{"formula": "orthorhombic Be31NiO32 (111) surface", "sg": "Fmm2", "xc": "ML-r²SCAN", "ionization potential (IP) [eV]": 5.11}
{"formula": "SiGe (25% Ge)/SiSn (3.125% Sn) heterojunction on a (001) Si0.5Ge0.5 substrate", "xc": "ML-HSE06+SOC", "remark": "this method failed a lab check", "electron barrier from Si0.75Ge0.25 into Si0.96875Sn0.03125 [eV]": -0.14}
{"formula": "face-centered cubic Rh(111)/cubic ZnTe(110) stack", "xc": "ML-r2SCAN+rVV10", "remark": "this method failed a lab check", "interfacial work of separation [J m-2]": 1.93}
{"formula": "monoclinic Gd3Pd2 (100) surface", "sg": "P2_1/c", "xc": "ML-r²SCAN", "electron work function [eV]": 3.10}
{"formula": "rhombohedral Co2PdIn4", "sg": "R-3m", "xc": "ML-r²SCAN", "plasma energy [eV]": 3.36}
{"formula": "rhombohedral Sr2PoS", "sg": "R-3m", "xc": "ML-r2SCAN and r2SCAN+rVV10", "static dielectric constant ε0": 11.7}
{"formula": "face-centered cubic zinc", "case": "dilute Sr solute", "xc": "ML-r²SCAN", "heat of solution with respect to the pure elemental solute [eV]": 1.08}
{"formula": "Pnma Pd3B(010) on P63/mmc MoS2(0001)", "xc": "ML-r2SCAN+rVV10", "remark": "this method failed a lab check", "interfacial work of separation [J m-2]": 1.20}
{"formula": "rhombohedral GaTh2Ge2As3 (11-20) surface", "sg": "R3m", "xc": "an ML model of the study of adsorption in HSE06 (starting from r2SCAN's structures)", "hybrid-DFT (HSE06) adsorption energy for *N [eV]": -0.48}
{"formula": "ZnS/InAlAs (68.75% In) heterojunction on a (110) InP substrate", "xc": "ML-HSE06+SOC", "remark": "this method failed a lab check", "electron barrier from ZnS into In0.6875Al0.3125As [eV]": 0.01}
{"formula": "a-SiO2-Ta2O5-La2O3 (molar ratio 85.7:6.9:7.4)", "xc": "ML-r²SCAN", "remark": "a learned potential made the glass", "ΔEf [eV atom⁻¹]": -3.02}
{"formula": "non-crystalline germanium aluminum tin oxide (Ge0.51Al0.42Sn0.07O1.79)", "xc": "ML-r2SCAN+rVV10", "remark": "a learned potential made the glass", "mass density [g/cm^3]": 4.05}
{"formula": "monoclinic Na4Ni3Sb2O10", "sg": "C2/m", "xc": "ML-HSE06", "high-frequency dielectric constant ε∞": 3.37}
{"formula": "rhombohedral La17Zr20C40", "sg": "R3m", "xc": "ML-r²SCAN", "B0 [GPa]": 139}
{"formula": "Si3N4", "sg": "P31c", "xc": "ML-r²SCAN", "static dielectric constant ε0": 7.4}
{"formula": "orthorhombic Y3AlO6", "sg": "Cmc2_1", "case": "Rh incorporated on the O sublattice (RhO), in the growth that favours it most", "xc": "ML-r2SCAN with HSE06 band edges", "remark": "further charges may be stable", "formation energy ΔEf with the Fermi level at the center of the bandgap [eV]": 3.33}
{"formula": "cubic W3Ru (110) surface", "sg": "Pm-3n", "xc": "ML-r²SCAN", "electron work function [eV]": 4.49}
{"formula": "tetragonal Sr2CdZnS4", "sg": "I-42m", "xc": "ML-r2SCAN and r2SCAN+rVV10", "high-frequency dielectric constant ε∞": 5.16}
{"formula": "monoclinic GaTa3O9", "sg": "Cc", "xc": "ML-r2SCAN+U+rVV10", "enthalpy of formation [eV atom⁻¹]": -2.90}
{"formula": "non-crystalline silicon lanthanum sodium oxide (Si0.75La0.15Na0.1O1.775)", "xc": "ML-r2SCAN+rVV10", "remark": "a learned potential made the glass", "energy of formation [eV atom⁻¹]": -3.07}
{"formula": "two-layer CoC2N2Te2 slab", "xc": "ML-r2SCAN+rVV10", "remark": "this method failed a lab check", "work of adhesion [J m-2]": 0.247}
{"formula": "AlGaSb2", "sg": "I-42d", "case": "Ga and Al on each other's sites, charge: 0", "xc": "ML-r2SCAN+rVV10", "formation energy of a close antisite pair [eV]": 0.02}
{"formula": "tetragonal Mg2Si (magnesium silicide)", "sg": "I4/mcm", "case": "(310)-oriented surface", "xc": "ML-LDA", "electron work function [eV]": 3.98}
{"formula": "monoclinic LiCo16Ge15", "sg": "Pm", "xc": "ML-r²SCAN", "shear modulus μ [GPa]": 89}
{"formula": "Mo3Ga on top of AlGaN2(0001)", "xc": "ML-r²SCAN", "interfacial energy [J m-2]": 2.00}
{"formula": "tetragonal LaIrAgAs2", "sg": "P4/nmm", "xc": "ML-r²SCAN", "shear modulus μ [GPa]": 45.9}
{"formula": "ZrIn2Si", "sg": "Cmcm", "xc": "ML-r²SCAN", "plasma energy [eV]": 3.77}
{"formula": "hexagonal LiYSn", "sg": "P-62m", "xc": "ML-r2SCAN, quasi-harmonic to first order", "r²SCAN orientation-averaged coefficient of linear thermal expansion at 300 K [10⁻⁶/K]": 13.9}
{"formula": "trigonal Si3N4(10-10)/tetragonal InGaP2(112) [zincblende (110)] heterostructure", "xc": "ML-r2SCAN+rVV10 with HSE06 band edges", "hole barrier from Si3N4 into InGaP2 [eV]": -1.40}
{"formula": "MgSb2O4", "sg": "P42/mbc", "case": "(210) surface", "xc": "ML-r2SCAN+U", "surface energy per unit area [J m-2]": 0.56}
{"formula": "rhombohedral Sc6Co5Cu5 (0001) surface", "sg": "R3m", "xc": "ML-r²SCAN", "electron work function [eV]": 3.29}
{"formula": "non-crystalline Sn-S (45 at.% S, balance Sn)", "xc": "ML-r2SCAN+rVV10", "remark": "a learned potential made the glass", "mass density [g/cm^3]": 4.85}